CuP10 in P-1, Pd on P's site / ML-r²SCAN+rVV10 with HSE06 band edges (remark: further charges may be stable) / (+/0) level relative to the valence band maximum 0.30 eV
Ni2MnZr3 in P4/mmm / ML-r2SCAN / G 40.6 GPa
MnLa3NaSe2O13 in Pc, N(O) / ML-HSE06 (remark: further charges may be stable) / acceptor ionization energy (0/-) 1.89 eV
Ir4Ca2GeSi3 in P-4m2 / ML-r2SCAN / G 56 GPa
In4Pt4Dy(20-21) in P6_3/mmc / ML-r2SCAN / vacuum work function 4.10 eV
tetragonal ThOTe (001) on top of cubic BP (111)B / ML-r²SCAN+rVV10 with HSE06 band edges / VBO (ThOTe relative to BP) -0.02 eV
B3AlSb4(100) in P-43m, from the bulk band edges / ML-r²SCAN+rVV10 / VBM depth below vacuum 4.58 eV
ReY3 in Immm / ML-r2SCAN / G 30.4 GPa